Output of a DFT surrogate for real and hypothetical materials (not simulated directly)

zinc gallium selenide (ZnGa2Se4) (P-42m) by ML-r²SCAN+rVV10 -> shear modulus of elasticity 29.1 GPa
Ca3SnSe2S2 (P4/mmm) by ML-r²SCAN+rVV10 -> shear modulus of elasticity 36.3 GPa
La6Sn3N2 (I4/mmm) by ML-r2SCAN meta-GGA -> shear modulus of elasticity 27.4 GPa
sodium lanthanum sulfate (NaLa(SO4)2) (C2/m) by ML-r²SCAN+rVV10 -> shear modulus of elasticity 25.6 GPa
PbGd4Se3 (I4/mmm) by ML-r²SCAN+rVV10 -> shear modulus of elasticity 42.8 GPa
Y2TaTi4Ag4Pt (P4/mmm) by ML-r2SCAN meta-GGA -> shear modulus of elasticity 41.2 GPa
Cs2TlIn2 (I4/mmm) by ML-r²SCAN+rVV10 -> shear modulus of elasticity 8.5 GPa
PtTbAl (P63/mmc) by ML-GGA-PBEsol -> shear modulus of elasticity 29.9 GPa
AlCo3N (Pm-3m) by ML-r2SCAN meta-GGA -> shear modulus of elasticity 125 GPa
Gd5Mo2O12 (C2/m) by ML-r2SCAN meta-GGA -> shear modulus of elasticity 71 GPa
Sr2PtRh3Ga4 (P-4m2) by ML-r2SCAN meta-GGA -> shear modulus of elasticity 35.8 GPa
KBa2SbS5 (I4/mcm) by ML-r²SCAN+rVV10 -> shear modulus of elasticity 19.6 GPa
Rh3Sn (P63/mmc) by ML-r2SCAN meta-GGA -> shear modulus of elasticity 70 GPa
W2GaAu (P4/mmm) by ML-r2SCAN meta-GGA -> shear modulus of elasticity 83 GPa
NaCu4Te4MoSe (P42/mmc) by ML-r2SCAN meta-GGA -> shear modulus of elasticity 13.6 GPa
Ca3Y2MgTa2O12 (P-31m) by ML-r2SCAN meta-GGA -> shear modulus of elasticity 70 GPa